{"formula": "Ba3InLaSe6", "sg": "R-3c", "xc": "ML-r²SCAN+rVV10 and r²SCAN", "Froehlich coupling parameter of the electron polaron": 1.4}
{"formula": "HfO6SrTe", "sg": "P-31c", "xc": "ML-r2SCAN meta-GGA", "Froehlich coupling parameter of the electron polaron": 2.8}
{"formula": "MgNaO9P3", "sg": "P-6c2", "xc": "ML-r2SCAN meta-GGA", "Froehlich coupling parameter of the electron polaron": 2.4}
{"formula": "BaGa2HfO6", "sg": "C2/m", "xc": "ML-r2SCAN meta-GGA", "Froehlich coupling parameter of the electron polaron": 2.4}
{"formula": "hafnium oxydifluoride", "sg": "Pm", "xc": "ML-r²SCAN+rVV10 and r²SCAN", "Froehlich coupling parameter of the electron polaron": 6}
{"formula": "Bi3LaRh3S6Sb", "sg": "P21", "xc": "ML-r²SCAN+rVV10 and r²SCAN", "Froehlich coupling parameter of the electron polaron": 0.5}
{"formula": "AgBiSSe", "sg": "P21", "xc": "ML-r2SCAN meta-GGA", "Froehlich coupling parameter of the electron polaron": 0.8}
{"formula": "B2F9Ga", "sg": "P-3m1", "xc": "ML-r2SCAN meta-GGA", "Froehlich coupling parameter of the electron polaron": 4}
{"formula": "Ba2ZnSnO5", "sg": "Cmc21", "xc": "ML-r2SCAN meta-GGA", "Froehlich coupling parameter of the electron polaron": 2.1}
{"formula": "Ta2O5", "sg": "C2/m", "xc": "ML-r²SCAN+rVV10 and r²SCAN", "Froehlich coupling parameter of the electron polaron": 2.0}
{"formula": "HoPb2O4", "sg": "P21/c", "xc": "ML-r2SCAN meta-GGA", "Froehlich coupling parameter of the electron polaron": 2.3}
{"formula": "Mo2O7Y2", "sg": "P43212", "xc": "ML-r2SCAN meta-GGA", "Froehlich coupling parameter of the electron polaron": 2.9}